{"formula": "BaP3", "sg": "P21/c", "xc": "ML-HSE06 hybrid DFT", "optical dielectric constant": 8.3}
{"formula": "tetragonal Bi2Si3O3N4", "sg": "P-42_1m", "xc": "ML-HSE06 hybrid DFT", "optical dielectric constant": 4.91}
{"formula": "orthorhombic InSbSe3", "sg": "Cmc2_1", "xc": "ML-r2SCAN and r2SCAN+rVV10", "optical dielectric constant": 11.9}
{"formula": "rhombohedral Ba2HgSc6O12", "sg": "R-3c", "xc": "ML-HSE06 hybrid DFT", "optical dielectric constant": 4.26}
{"formula": "monoclinic Pb6Se5S", "sg": "C2/m", "xc": "ML-r2SCAN meta-GGA", "ε_elec from r2SCAN": 17.0}
{"formula": "tetragonal KNaEuNbO5", "sg": "P4/nmm", "xc": "ML-r2SCAN meta-GGA", "optical dielectric constant": 3.61}
{"formula": "orthorhombic TiF4", "sg": "Fdd2", "xc": "ML-HSE06 hybrid DFT", "optical dielectric constant": 2.29}
{"formula": "CaSi4N6", "sg": "P42/mnm", "xc": "ML-r2SCAN and HSE06", "optical dielectric constant": 4.06}
{"formula": "hexagonal SrWSiN4", "sg": "P6_3", "xc": "ML-r2SCAN meta-GGA", "optical dielectric constant": 4.88}
{"formula": "orthorhombic Ca2BiO2(SbO4)", "sg": "Cmc2_1", "xc": "ML-r2SCAN meta-GGA", "optical dielectric constant": 3.70}
{"formula": "monoclinic GeOS", "sg": "Pc", "xc": "ML-r2SCAN meta-GGA", "ε_elec from r2SCAN": 3.73}
{"formula": "monoclinic GeTa2O6", "sg": "C2/c", "xc": "ML-r2SCAN meta-GGA", "ε_elec from r2SCAN": 5.35}
{"formula": "KBiWMoO8", "sg": "C2", "xc": "ML-r2SCAN meta-GGA", "ε_elec from r2SCAN": 4.26}
{"formula": "rhombohedral SrBr2", "sg": "R-3m", "xc": "ML-HSE06 hybrid DFT", "optical dielectric constant": 2.90}
{"formula": "Al3Zn5In9TeS22", "sg": "P-1", "xc": "ML-r2SCAN meta-GGA", "ε_elec from r2SCAN": 5.99}
{"formula": "orthorhombic Cs2MgHF3", "sg": "Immm", "xc": "ML-HSE06 hybrid DFT", "optical dielectric constant": 2.46}
{"formula": "LiAsF6", "sg": "R-3", "xc": "ML-HSE06 hybrid DFT", "optical dielectric constant": 1.97}
{"formula": "triclinic LiMoO3", "sg": "P-1", "xc": "ML-HSE06, on the structure from r2SCAN+rVV10", "electronic contribution to the relative permittivity at the HSE06 level": 4.81}
{"formula": "monoclinic Na3BS3", "sg": "C2/c", "xc": "ML-r2SCAN meta-GGA", "optical dielectric constant": 3.47}
{"formula": "cubic Bi12GeTe20", "sg": "I23", "xc": "ML-r2SCAN meta-GGA", "ε_elec from r2SCAN": 19.5}
{"formula": "monoclinic In3AsP2", "sg": "Cc", "xc": "ML-r2SCAN meta-GGA", "ε_elec from r2SCAN": 10.6}
{"formula": "triclinic Mg4BeZnSe6", "sg": "P-1", "xc": "ML-r2SCAN meta-GGA", "optical dielectric constant": 4.80}
{"formula": "rhombohedral Th2H2TeSe2", "sg": "R-3m", "xc": "ML-r2SCAN meta-GGA", "ε_elec from r2SCAN": 7.40}
{"formula": "InMg2VN4", "sg": "P3121", "xc": "ML-r2SCAN meta-GGA", "ε_elec from r2SCAN": 5.97}
{"formula": "monoclinic AlIn3Ga2Se9", "sg": "C2/c", "xc": "ML-HSE06 hybrid DFT", "optical dielectric constant": 6.40}
{"formula": "Zn3Al2Te6", "sg": "R3", "xc": "ML-HSE06 hybrid DFT", "optical dielectric constant": 7.13}
{"formula": "monoclinic Ca(OH)Br", "sg": "C2/m", "xc": "ML-HSE06, on the structure from r2SCAN+U", "optical dielectric constant": 2.83}
{"formula": "monoclinic Al2Te3", "sg": "Cc", "xc": "ML-r2SCAN meta-GGA", "ε_elec from r2SCAN": 7.13}
{"formula": "Ca5(AsO4)3Br", "sg": "P63/m", "xc": "ML-HSE06 hybrid DFT", "optical dielectric constant": 3.00}
{"formula": "BiAlTe3", "sg": "Cm", "xc": "ML-r2SCAN meta-GGA", "optical dielectric constant": 11.7}
{"formula": "C16H13NO4", "sg": "P-1", "xc": "ML-HSE06, on the structure from r2SCAN", "optical dielectric constant": 2.98}
{"formula": "orthorhombic V6Sb2PtO22", "sg": "C222_1", "xc": "ML-r2SCAN meta-GGA", "optical dielectric constant": 4.32}